## NaYbZn2F8 (space group I422, #97)
ML-r²SCAN results
hole DOS mass mdh: 17.4 mₑ

## KCsFe3S4 (space group Cm, #8)
ML-r2SCAN+rVV10 results
hole DOS mass mdh: 7.7 mₑ

## C7H5P3OW (space group P21/c)
ML-r2SCAN+rVV10 results
hole DOS mass mdh: 5.2 mₑ

## FrCsNaAuCl6 (space group P1, #1)
ML-r2SCAN+rVV10 results
hole DOS mass mdh: 8.5 mₑ